Estimated by a model fitted to DFT

When interstitial Fe diffusion in rutile GeO2 (charge state 0) is calculated with estimated r2SCAN, the migration barrier is 0.38 eV.

When interstitial Mo diffusion in 4H-SiC (charge state +2) is calculated with surrogate r2SCAN, the migration barrier is 2.99 eV.